Crystal  Symmetry  Case  Theory  Result
Ag8Sr5Ge2Sb7  Pmma, orthorhombic  -  ML-r2SCAN+rVV10  ε2 at 1.5 eV excluding the intraband (Drude) term 12.4
CuIn3Zn10MgLa2  Pmm2, orthorhombic  -  ML-r²SCAN  figure of merit ρλ along the optimal transport axis 14.5 ×10⁻¹⁶ Ω m²
Li5Ge2BO8  P1  -  ML-r²SCAN  AU 0.258
intermetallic Ba2RhSn3  R-3m, rhombohedral  -  ML-r²SCAN  unscreened Drude plasma energy 3.23 eV
SrSi2S2Br2O14  Cc, monoclinic  -  ML-r²SCAN  cv at 298 K 0.574 J/(g K)
Ce2PCl3  I41/a  -  ML-r2SCAN+U  energy of the next same-spin conduction band above the lowest conduction band 0.00 eV
C16H16ClF3O2  P21  -  ML-r2SCAN+rVV10  density of states effective mass of holes 10.8 m0
SrSi2SnHg7(0001) slab  P6/mmm, hexagonal  -  ML-r²SCAN  tensile surface stress τ averaged over in-plane directions 0.46 N/m
intermetallic ScMg2In2Zn2  C2/m, monoclinic  -  ML-r²SCAN  elastic constant C11 96 GPa
TiIr2Zn8  Immm  -  ML-r²SCAN  AU 1.58
MgZnS2  P3m1  at 300 K  ML-r²SCAN  specific-heat-weighted anharmonic phonon linewidth in percent of frequency 1.10
Sb2Te(0001)/MgBr2(0001) junction  -  -  ML-r2SCAN+rVV10  interface dipole potential step ΔV 0.21 eV
Pt6In2Sb (platinum indium antimonide)  P-62m, hexagonal  -  ML-r²SCAN  unscreened Drude plasma energy 4.24 eV
ZrBeSc2N4 (zirconium beryllium scandium nitride)  Cmcm, orthorhombic  -  ML-r2SCAN shifted to the HSE06 gap  direct optical absorption coefficient α at λ = 589 nm 2.3 per μm
Li2CrAg4F12  C2  -  ML-r²SCAN  Debye temperature (ΘD) 253 K
K2SbOBr5  I4mm  -  ML-r2SCAN+rVV10  estimated smallest direct gap including spin–orbit coupling (SOC) 1.31 eV